Q: What does ML-r²SCAN+rVV10 give for TiSe4Te2 [Pnma]?
A: The shear modulus is 13.8 GPa.

Q: What does ML-r2SCAN meta-GGA give for AgZn4SbO7 [Pmma, No. 51]?
A: The shear modulus is 43.6 GPa.

Q: What does ML-r2SCAN meta-GGA give for Sr2Mn2C2N [C2/m]?
A: The shear modulus is 45.4 GPa.

Q: What does ML-r2SCAN meta-GGA give for Rb2BiSbO4 [P-1, No. 2]?
A: The shear modulus is 12.8 GPa.

Q: What does ML-r2SCAN meta-GGA give for Cu2ZrGa [P63/mmc, No. 194]?
A: The shear modulus is 68 GPa.

Task: estimate the ML-r2SCAN meta-GGA result for Ba2ZrSnO6 [Cm].
Answer: shear modulus 90 GPa

Q: What does ML-r2SCAN meta-GGA give for NbSbO4 [Pc, No. 7]?
A: The shear modulus is 42.7 GPa.

Q: What does ML-r2SCAN meta-GGA give for NiZnSn2 [C2/m, No. 12]?
A: The shear modulus is 38.7 GPa.

Q: What does ML-r²SCAN+rVV10 give for LiGeSe2 [R-3m, No. 166]?
A: The shear modulus is 31.3 GPa.

Q: What does ML-r²SCAN+rVV10 give for Cs3Ba6P4Ir7 [I4/mmm, No. 139]?
A: The shear modulus is 15.2 GPa.

Q: What does ML-r²SCAN+rVV10 give for Sr2NdRuO6 [P21/c, No. 14]?
A: The shear modulus is 62 GPa.

Task: estimate the ML-r2SCAN meta-GGA result for YScHf2N4 [Imma, No. 74].
Answer: shear modulus 173 GPa